Surrogate-model predictions for materials that may not exist.

At the ML-DFT-r2SCAN level, Ba8Ag2Ge (space group Cm, monoclinic) shows an average linear thermal expansivity at room temperature of 19 ppm/K.

At the ML-HSE06 + SOC level, InP/In0.5Al0.125Ga0.375Sb (substrate: In0.25Ga0.75As(001)) (remark: this method failed a lab check) shows a VBM of InP relative to In0.5Al0.125Ga0.375Sb of -1.5 eV.

At the ML-r²SCAN+rVV10 with HSE06 band edges level, arsenene monolayer on a Nb(110) electrode (remark: this method failed a lab check) shows an n-SBH of 0.9 eV.

According to ML-DFT-HSE06, ordered GeTe0.375Se0.125S0.5 (space group Pm, monoclinic) has a predicted band-gap energy of 0.6 eV.